Estimates, from a fitted model

For each compound: ML-estimated static dielectric constant; ML-estimated bulk modulus [gigapascals]; ML-estimated modulus of elasticity [GPa]
La$_2$GeN$_2$O$_2$ | 18.8, 120, 119
Sr4ErB3Se10 | 11.2, 36, 45.0
K2Cd(SiO3)2 | 7.0, 70, 91
Sc0.2In0.8N | 13.1, 140, 155
Ba$_2$GdNb$_{0.97}$Ta$_{0.03}$Ce$_{0.018}$O$_{6.04}$ | 44.2, 140, 172
BaS2O5 | 8.9, 28, 33.7
Sr$_3$CaTa$_2$O$_9$ (strontium calcium tantalum oxide) | 25.8, 130, 181
nickel rhodite | 10.1, 190, 129